- Pt₃PbSn₅ (P4/nmm): ML-DFT-r2SCAN estimated bandgap 0.0 eV
- RaZrGe₆N₁₀ (P4/nmm), at 300 K: ML-DFT-r2SCAN lattice contribution to thermal conductivity in the isotopically pure limit 6 W/mK
- melt-quenched amorphous (HfO₂)₀.₇₂(MgO)₀.₂(SiO₂)₀.₀₈: ML-DFT-r2SCAN (remark: a learned potential made the glass) total dielectric constant (electronic + ionic) 16
- Ba₂H₂WSe₃ (C2): ML-r²SCAN+rVV10 average electron effective mass 1.1 m₀
- Ba₂NiPtP (P4/mmm): ML-DFT-r2SCAN plasma frequency ωp 3.5 eV
- Sr₂SiS₄ (Ama2): ML-r²SCAN+rVV10 average electron effective mass 0.7 m₀
- CaCO₃ (Pnma), v_Ca⁰ center, Ca-rich: ML-DFT-r2SCAN E_f 10.8 eV
- Ia-3 Dy2O3(110) on Pm-3m NbO(110): ML-r²SCAN+rVV10 (remark: this method failed a lab check) ideal work of separation (W_sep) 2.4 J m-2
- amorphous AlNbO4 on monolayer MoSe2: ML-r²SCAN with hybrid band edges (remark: a learned potential made the glass; this method failed a lab check) electron injection barrier 0.5 eV
- Ar (111) on a Sb₂TeSe₂ (0001) substrate: ML-r²SCAN+rVV10 with HSE06 band edges VBO (Ar − Sb₂TeSe₂) -6.0 eV
- PdGe/AlP (110): ML-r²SCAN with HSE06 band edges (remark: this method failed a lab check) n-type barrier height 0.9 eV
- Ta (110) deposited on ZnWO₄ (010): ML-r²SCAN+rVV10 with HSE06 band edges n-type barrier height 0.4 eV
- Ba₆La₂Fe₄O₁₅ (C2), Zr_La center: ML-r²SCAN with HSE06 band edges (remark: further charges may be stable) charge-state transition level (+1/0) referenced to the VBM 3.4 eV
- Ba₂MnIn₂Ga₃Ge₂ (P-1): ML-DFT-r2SCAN plasma frequency ωp 2.7 eV
- Rb₂Ni₃Se₄ (Fmmm): ML-r²SCAN+rVV10 (remark: without LO-TO splitting) highest-frequency Γ mode without LO–TO splitting 294 cm^-1
- Na₂Bi₄O₇ (I4₁/a): ML-DFT-HSE06 high-frequency dielectric constant 4.1